| Formula | Space group | Functional | Worst-axis resistivity scaling figure of merit ρ<sub>0</sub> × λ [×10⁻¹⁶ Ω m²] |
|---|---|---|---|
| ZrGe5 | Pnma | ML-r2SCAN | 69 |
| Pd3AgAl | Pma2 | ML-r2SCAN | 17.7 |